Estimated by a model fitted to DFT

Crystal, Method, Remark, Ideal work of separation (W_sep) [J/m^2]
Co2AlSi2(01-11) grown on HgIn(11-20), estimated r2SCAN+rVV10, -, 1.69
Hf2Te(001) grown on InSbS3(001), estimated r2SCAN+rVV10, this method failed a lab check: work of separation, 0.68
AcH2(110) grown on AgAlO2(10-10), estimated r2SCAN+rVV10, this method failed a lab check: work of separation, 1.57
I4/mcm CuAl2(211) on I-43d Th3P4(110), estimated r2SCAN+rVV10, this method failed a lab check: work of separation, 1.89